{"compound": "melt-quenched amorphous Mg₀.₅₈Si₀.₃₃Al₀.₀₉Ox", "method": "an ML model of a learned potential", "dens. [g cm⁻³]": 2.76}
{"compound": "Hf dissolved in Ti at 750 K", "method": "ML-r2SCAN meta-GGA", "grain-boundary segregation free energy ΔG_seg [eV]": -0.14}
{"compound": "Si₃₉C₄₁", "space_group": "I4̄", "system": "(130) surface plane, from the bulk band edges", "method": "ML-HSE06 hybrid DFT", "valence band maximum below the vacuum level [eV]": 6.07}
{"compound": "Y(0001) on top of Ti₂N(101)", "method": "ML-r2SCAN+rVV10", "remark": "this method failed a lab check", "work of separation [J m⁻²]": 2.84}
{"compound": "Na₄In(As₃O₉)₂·4H₂O", "space_group": "P1̄", "method": "ML-r2SCAN meta-GGA", "enthalpy of formation [eV per atom]": -1.42}
{"compound": "magnesium barium cobalt oxide (MgBaCo₄O₁₀)", "space_group": "P3m1", "method": "ML-r2SCAN+U", "valence-band hole effective mass [mₑ]": 5.2}
{"compound": "Cu₂HgPS₄", "space_group": "Pmn2₁", "system": "(110) surface plane, from the bulk band edges", "method": "ML-r2SCAN meta-GGA", "valence band maximum below the vacuum level [eV]": 5.00}
{"compound": "a-HfO₂–NiSi interface", "method": "ML-r2SCAN meta-GGA", "remark": "a learned potential made the glass; this method failed a lab check", "gate electrode EWF [eV]": 4.03}